Estimates, from a fitted model

Columns: ML-estimated band gap energy [eV]; ML-estimated isotropic shear modulus [GPa]
Sr$_{0.05}$Ba$_{1.95}$ScTaO$_{6}$ 4.4, 101
PrZnAs0.05Sb0.95O 1.1, 29.4
cadmium yttrium sulfide Cd$_{0.96}$Y$_{0.04}$S 2.5, 16.9
C2 Co1 N2 Se2 2.9, 11.5
cesium lanthanum zinc selenide CsLaZnSe$_{3}$ 2.8, 13.3
Br$_{0.98}$Mg$_{0.02}$ 2.0, 4.15
Ag1 Ir2 S6 Sm1 0.9, 40.0
Ag1 Ba1 I5 O15 2.9, 15.2
As2 N1 1.3, 31.2
MoB2O6 3.4, 26.7
RbNb3O10 3.1, 40.9
zirconium niobium sulfide Zr$_{2}$NbS$_{8}$ (Cmce) 1.4, 23.8
Eu2Fe5ClO9 1.5, 44.2
cesium europium zinc oxide Cs$_{18}$Eu$_{2}$Zn$_{3}$O$_{15}$ 2.5, 10.5
rubidium gallium copper selenide Rb$_{2}$Ga$_{3}$CuSe$_{6}$ (C2/c) 1.7, 14.8
cobalt iron oxide Co$_{0.9}$Fe$_{0.1}$O 2.8, 65
cesium aluminum zinc selenide CsAlZnSe$_{3}$ 3.3, 11.8
Ag1 Ge2 O6 Sc1 3.7, 42.5
Ga2 Mn1 N2 S2 1.8, 44.2
P4/mbm SrZn2PtO5 2.3, 52
RbEr$_{2}$Ag$_{3}$Te$_{4.5}$S$_{0.5}$ 1.3, 18.7
La1 N1 Na2 O5 4.2, 24.2
P3 Rb1 Si2 1.7, 23.5
Mg$_{2.7}$Fe$_{0.3}$P$_{2}$O$_{8}$ 4.3, 56